Properties predicted by machine learning for real and hypothetical materials (not first-principles results)

Formula	Space group	Functional	Result
Mn3FeGe3S11	C2	ML-r²SCAN+rVV10	density 3.46 g/cm³
BaY2Ge	P4/mmm, #123	ML-r2SCAN	interband ε_2 at 2 eV 13.1